Values estimated by a neural network for known or invented materials (not calculations)

According to ML-r2SCAN+rVV10, glassy Al–Li–Te–Se (33 at.% Al, 19 at.% Li, 42 at.% Te and 6 at.% Se) (remark: a learned potential made the glass) has an average atomic coordination of 4. According to ML-r2SCAN+rVV10, glassy Ge–As–Se–S (11 at.% Ge, 5 at.% As, 55 at.% Se and 29 at.% S) (remark: a learned potential made the glass) has an average atomic coordination of 2.